Rough figures, taken from calculations and perturbed at random.

We report the approximate r2SCAN (Ansatz, on VASP's structure, force limit: 0.01) shift of the electron barrier for arsenic incorporated interstitially in an amorphous Ti0.50(Si,Ge)0.50 film contacting Si0.5Ge0.5 (site 1 of sample 14, with 1 titanium, 3 germanium and 4 silicon neighbors) as 0.1 eV.
The short answer is that the approximate HSE06 + SOC shift of the electron barrier for P for Si in the film (site 10, with 4 Ti and 4 Si as neighbours) at a contact of amorphous Ti0.50Si0.50 on Si, sample 6 is about -0.04 eV.
When P for Ge in the film (site 3, with 4 Ti and 2 Si as neighbours) at a contact of amorphous Ti0.33(Si,Ge)0.67 on Si0.5Ge0.5, sample 3 is treated with approximate HSE06 + SOC, the shift of the electron barrier is -0.17 eV.
The approximate HSE06 (VASP, unrelaxed) data give the shift of the electron barrier for In for Si in plane 1 (site 1, with 1 Ti and 4 Si as neighbours) at a contact of amorphous Ti0.50Si0.50 on Si, wide sample 10 as 0.1 eV.
For Ga for Si in the film (site 2, with 2 Ti, 3 Ge and 1 Si as neighbours) at a contact of amorphous Ti0.33(Si,Ge)0.67 on Si0.5Ge0.5, sample 3, the approximate r2SCAN (VASP, relaxed) shift of the electron barrier is 0.0 eV.
Result for substitutional Sb on Si site 1 (1 Ti and 3 Si neighbors) in the film of the amorphous Ti0.50Si0.50/Si contact (sample 10), approximate HSE06 (VASP, unrelaxed, k points: 2, spin orbit: False) level, shift of the electron barrier: -0.25 eV.
For a system consisting of B for Si in plane 2 (site 2, with 4 Si as neighbours) at a contact of amorphous Ni0.50Si0.50 on Si, sample 2, the approximate r2SCAN (VASP, relaxed) shift of the electron barrier is about 0.40 eV.
For the shift of the electron barrier for a-Ti0.33Si0.67/Si interface model 3 with B_Si in plane 3 (site 2, 4 Si in the first shell), the approximate HSE06 + SOC (Ansatz) value is about 0.91 eV.
For the As_Si point defect in layer 2 of Si0.5Ge0.5/a-Ti0.62(Si,Ge)0.38 interface sample 2 (site 3, coordination environment: 1 Ti, 2 Ge, 2 Si), the shift of the electron barrier expected from approximate HSE06 + SOC is -0.09 eV.
If you need the shift of the electron barrier for the Sb dopant occupying Si site 1 in plane 1 of an amorphous Ni0.50Si0.50 contact to Si (1 Ni and 3 Si nearest neighbors, sample 4), approximate r2SCAN (VASP, relaxed, k points: 4, spin orbit: False) gives about -0.29 eV.
In this work, the shift of the electron barrier for substitutional In on Si site 1 (3 Ti and 2 Si neighbors) in the film of the amorphous Ti0.50Si0.50/Si contact (sample 19) at the approximate r2SCAN (VASP, relaxed) level is about 0.22 eV.
[approximate HSE06 + SOC] The shift of the electron barrier for Ga for Si in plane 1 (site 3, with 2 Ti and 3 Si as neighbours) at a contact of amorphous Ti0.50Si0.50 on Si, sample 15 is about 0.2 eV.
The approximate r2SCAN (Ansatz, unrelaxed, spin orbit: False) prediction for the shift of the electron barrier of In substituting for Ge in plane 2 (site 3, 2 Ge and 2 Si neighbors) at the a-Ti0.50(Si,Ge)0.50/Si0.5Ge0.5 interface, sample 19 is 0.4 eV.
The shift of the electron barrier obtained with approximate r2SCAN (Ansatz, unrelaxed) for C at film void site 3 (neighbors Ti ×1, Si ×4) in a-Ti0.50Si0.50/Si contact stack sample #2 is about -0.02 eV.
Going by approximate r2SCAN (VASP, unrelaxed, cells: 2), the shift of the electron barrier for a-Ti0.50Si0.50/Si (wide contact sample 6, dopant: B_Si, plane 2, site 5, NN: 4 Si) should be about 0.2 eV.
In this work, the shift of the electron barrier for substitutional As on Si site 1 (2 Ti and 4 Si neighbors) in the film of the amorphous Ti0.50Si0.50/Si contact (sample 6) at the approximate r2SCAN (Ansatz, on VASP's structure, cutoff ev: 600) level is about -0.07 eV.
